# Estimates from a network trained on simulations for known or invented materials (not simulated directly)

hexagonal W2Si3As3S4 [P-6], N_S by ML-DD-RSH-CAM (remark: further charges may be stable) → charge-state transition level (0/-1) referenced to the VBM 0.4 eV
monoclinic Sb2AsS2 [C2/m], B_S by ML-r2SCAN+rVV10 with HSE06 band edges (remark: further charges may be stable) → charge-state transition level (0/-1) referenced to the VBM 0.0 eV
CaGaO(BO3) [Ccc2], Be on B's site by ML-r2SCAN with HSE06 band edges (remark: further charges may be stable) → charge-state transition level (0/-1) referenced to the VBM 1.9 eV
orthorhombic dicalcium silicate [Pnma], Al_Si by ML-HSE06 (remark: further charges may be stable) → charge-state transition level (0/-1) referenced to the VBM 1.2 eV
cubic Na6BeHF7 [Pm-3m], V_F by ML-DD-RSH-CAM (remark: further charges may be stable) → charge-state transition level (0/-1) referenced to the VBM 8.5 eV
BaAcGaO4 [P212121], Ba vacancy by ML-r2SCAN with HSE06 band edges (remark: further charges may be stable) → charge-state transition level (0/-1) referenced to the VBM 0.9 eV
orthorhombic C10H8S6Se2Au [Cmce], V_H by ML-r2SCAN+rVV10 with HSE06 band edges (remark: further charges may be stable) → charge-state transition level (0/-1) referenced to the VBM 1.2 eV
hexagonal YCuO2 [P6_3/mmc], O_i by ML-r2SCAN with HSE06 band edges (remark: further charges may be stable) → charge-state transition level (0/-1) referenced to the VBM 1.8 eV